# Values estimated by a neural network for possibly hypothetical materials (not simulated directly)

Q: What does ML-r2SCAN give for the (001) surface of EuPdTl2 (space group Cmcm)?
A: The WF is 3.74 eV.

Task: estimate the ML-r2SCAN result for the (101) Rh₃RbO₆ surface (space group C2/m, monoclinic).
Answer: WF 4.42 eV